Surrogate-model predictions

[ML-HSE06] monoclinic HfO2 (space group P21/c), lanthanum replacing a hafnium atom beside substitutional barium on the hafnium sublattice: fixed-charge binding energy for Ba_Hf(+1) + La_Hf(0) → Ba_Hf–La_Hf(+1) = 0.46 eV